{"compound": "AuGaS", "space_group": "P2_1/c, no. 14", "method": "ML-r2SCAN meta-GGA", "average electron effective mass [m_0]": 0.3}
{"compound": "interface of LaScO3 with YLu0.75Ga0.25O3 (substrate: BaHf0.25Ge0.75O3(001))", "method": "an ML model of a dielectric-dependent hybrid + SOC", "remark": "this method failed a lab check", "barrier height for holes going from the first layer to the second layer [eV]": -0.3}
{"compound": "Ba6MgMn2Te3O18", "space_group": "R3, no. 146", "system": "Mg_Te–Te_Mg double antisite, charge: 0", "method": "ML-r2SCAN meta-GGA", "swap energy ΔE_swap for two nearby atoms [eV]": 1.8}
{"compound": "amorphous Al0.75Mg0.21Si0.04O1.42", "method": "ML-r2SCAN+rVV10", "remark": "a learned potential made the glass", "energy of formation from the elements [eV/atom]": -3.2}
{"compound": "La2Cd2GeO7", "space_group": "P-421m", "system": "(201) surface, from the bulk band edges", "method": "ML-HSE06 hybrid DFT", "ionization potential (IP) [eV]": 6.6}
{"compound": "trigonal La2O3(0001) contacted by tetragonal Pt2Si(112)", "method": "ML-r2SCAN+rVV10 with HSE06 band edges", "remark": "this method failed a lab check", "Φ_Bn [eV]": 2.6}
{"compound": "La(001) on NbB(010) (CrB structure)", "method": "ML-r2SCAN+rVV10", "remark": "this method failed a lab check", "ideal work of separation [J/m2]": 2.8}
{"compound": "interface of Al0.375Ga0.625As0.4375Sb0.5625 with AlSb (substrate: InAs(001))", "method": "ML-HSE06 + SOC", "remark": "this method failed a lab check", "barrier height for electrons going from the first layer to the second layer [eV]": 0.5}
{"compound": "Y6CoTe2", "space_group": "P-62m, no. 189", "method": "ML-r2SCAN meta-GGA", "predicted VBM–CBM gap [eV]": 0.0}
{"compound": "Si(110) contacted by Ta2C, with Be segregation", "method": "ML-r2SCAN with HSE06 band edges", "remark": "this method failed a lab check", "Φ_Bn [eV]": 0.4}
{"compound": "La6AgAl", "space_group": "R3, no. 146", "method": "ML-r2SCAN meta-GGA", "electrical resistivity at 300 K [μΩ·cm]": 218}
{"compound": "interface of Ba0.5Pb0.5Hf0.75Sn0.25O3 with KNbO3 (substrate: Ba0.5Pb0.5Hf0.75Sn0.25O3(001))", "method": "an ML model of a dielectric-dependent hybrid + SOC", "remark": "this method failed a lab check", "barrier height for holes going from the first layer to the second layer [eV]": 0.0}
{"compound": "interface of Pb0.5Sr0.5ZrO3 with Ba0.5Pb0.5Zr0.5Sn0.5O3 (substrate: Sr0.5Pb0.5Zr0.25Sn0.75O3(001))", "method": "an ML model of a dielectric-dependent hybrid + SOC", "remark": "this method failed a lab check", "barrier height for holes going from the first layer to the second layer [eV]": 0.6}
{"compound": "TiO2", "space_group": "Pmmn", "system": "O migration by the vacancy mechanism, charge: -2, path: the easiest", "method": "ML-r2SCAN on a learned potential's paths", "migration energy barrier [eV]": 0.8}
{"compound": "ordered Sr0.2Ca0.8O (11-20)", "space_group": "P3m1, no. 156", "method": "ML-r2SCAN meta-GGA", "ionization potential (IP) [eV]": 3.8}
{"compound": "Na3Al4PC5", "space_group": "P6_3/mmc, no. 194", "method": "ML-r2SCAN meta-GGA", "remark": "without LO-TO splitting", "highest phonon wavenumber at q = 0 (without LO–TO splitting) [cm-1]": 1064}